Calculated results with some random noise added

Task: estimate the approximate HSE06 result for the Hf_Zr substitutional defect immediately neighbouring the La-on-Zr substitution in monoclinic ZrO2 [P21/c] (remark: the host may rearrange around Hf_Zr–La_Zr(+1)).
Answer: +2/+1 level relative to the VBM 0.56 eV

Q: What does approximate HSE06 give for N at a site normally held by O in the first coordination shell of Sr on the Hf sublattice in monoclinic HfO2?
A: The +3/+2 level, VBM-referenced is 1 eV.